Surrogate-model predictions

Task: estimate the ML-HSE06 result for interstitial Cr next to C at a site normally held by O in ferroelectric orthorhombic HfO2.
Answer: binding energy at E_F = the host's own trapped hole's level -4.21 eV

Q: What does ML-HSE06 give for a nearest-neighbor pair of Br substituting for Si and substitutional B on the C sublattice in 4H-SiC (remark: shallow levels aren't counted)?
A: The -1/-2 thermodynamic level (from VBM) is 3.1 eV.